Surrogate-model predictions

m-zirconium oxide, Sb-Si pair (Sb_Zr–Si_Zr); ML-predicted HSE06; binding energy of the complex for Sb_Zr^{-} + Si_Zr^{0} -> (Sb_Zr–Si_Zr)^{-} (energy released on pairing) 0.4 eV